At the ML-r²SCAN level, CaHf2Fe6BMo (Immm) shows a shear modulus G of 68 GPa.
At the ML-HSE level, Si40C39 (I-4) shows a static dielectric constant of 9.7.
At the ML-r2SCANh level, CdGeS2Se3Sn3 (P3m1) shows a static dielectric constant of 37.2.
According to ML-r2SCAN with HSE06's shift, Hf0.72B0.22Si0.06O1.328N0.375 glass (remark: a learned potential made the glass; this method failed a lab check) has an estimated Tauc gap energy ET of 4.17 eV.
According to ML-r2SCAN+rVV10, ordered Ga0.5Al0.5SbO4 (P-1) has a shear modulus G of 121 GPa.
At the ML-HSE level, the (100) Ag2GeHfO5 surface (C2/m) (from the bulk band edges) shows an ionization energy of 6.67 eV.
According to ML-r²SCAN, Ti5Mo2Zn2C6 (R-3m) has an electrical resistivity at 300 K of 48 μΩ cm.
According to ML-HSE, S6Sr3Ta (C2/m) has an estimated energy band gap of 0.03 eV.
According to ML-r²SCAN, the interface between PtY and amorphous HfO2, with 4.5 interfacial O atoms per nm² (remark: a learned potential made the glass) has a work per unit area to separate the interface without relaxation of 3.62 J m⁻².
According to ML-r²SCAN, glassy Co85Fe10B5 (remark: a learned potential made the glass) has a density (d) of 8.64 g cm⁻³.
According to ML-r²SCAN, the interface between TlW and amorphous ZrO2 (remark: a learned potential made the glass; this method failed a lab check) has an effective gate work function φm,eff of 4.04 eV.
At the ML-r²SCAN level, 72HfO2-24.2Y2O3-3.7PbO glass (mol%) (remark: a learned potential made the glass) shows a static dielectric constant of 19.7.